Rough figures, taken from calculations and perturbed at random.

The approximate r²SCAN value of the pair binding energy (> 0 is attractive) for N_{As} (q = 0) + O_{As} (q = -1) → (N_{As}–O_{As}) (q = -1) for the (O_{As} + N_{As}) complex in gallium monoarsenide (GaAs) (remark: the host may rearrange around N_As–O_As(-1); the host may rearrange around O_As(-1)) is about 0.24 eV.
Result for the (V_{P} + S_{P}) complex in indium monophosphide (InP) (remark: the host may rearrange around S_P–v_P(0)), approximate HSE06 level, pair binding energy (> 0 is attractive) for neutral defects: about 0.60 eV.
Our approximate r²SCAN+rVV10 with HSE06 band edges estimate of the conduction-band edge of CaO2 above that of MgF2 for I4/mmm CaO2(001) on P42/mnm MgF2(100) is 0.94 eV.
We consider the (V_{O} + V_{O}) complex in magnesium monoxide (MgO), for which the approximate PBE0 transition level (4+/3+) above Ev is about 1.93 eV.
Property: GB segregation energy at the energetically preferred site; system: H in the Ag matrix (T = 400 K); approximate r²SCAN value: about -0.24 eV.
Approximate r²SCAN puts the solute segregation energy ΔE_seg referenced to a bulk-like site in Ge for the Si0.5Ge0.5/Ge(001) heterojunction with an interfacial Ge or Si atom replaced by Al (1.55×10¹⁴/cm²) (remark: the alloy is an ordered stand-in) at about 0.0 eV.
Density functional theory with approximate HSE06 puts the migration barrier in all three dimensions for Si diffusing interstitially in zinc-blende ZnS (neutral) (remark: At the highest saddle the closed shell isn't the lowest electronic state) at 1.15 eV.
Our approximate r²SCAN estimate of the GB segregation energy at the energetically preferred site for F in the Ni matrix (T = 700 K) is about -1.40 eV.
Estimated separation work for tetragonal MoO2(100) on tetragonal CuAu(101) (approximate r²SCAN+rVV10): about 0.76 J/m².
With the approximate r²SCAN+rVV10 with HSE06 band edges functional, the valence-band edge of GeTe above that of LaAlO3 for rhombohedral GeTe(11-20) on a rhombohedral LaAlO3(11-20) substrate works out to 3.65 eV.
Q: What is the approximate r²SCAN+rVV10 separation work for cubic RuS2(100) on tetragonal PbTiO3(100)? A: 0.8 J/m².
The impurity transfer energy from bulk InP to bulk In0.5Ga0.5As for the O-on-As or O-on-P substitutional defect at the interface of In0.5Ga0.5As on (001) InP (1.43×10¹⁴/cm²), according to approximate r²SCAN, is 0.2 eV.
Within approximate r²SCAN, the migration energy (Em) parallel to [0 0 1] for Ta migration by the interstitial mechanism in HfSiO4 (I41/amd, zircon-type, charge +5) comes to about 0.88 eV.
With exchange and correlation described by approximate r²SCAN with HSE06 band edges, the Schottky barrier Φp for the Pd/AlN(000-1) interface (remark: this method failed its lab check) is about 2.0 eV.
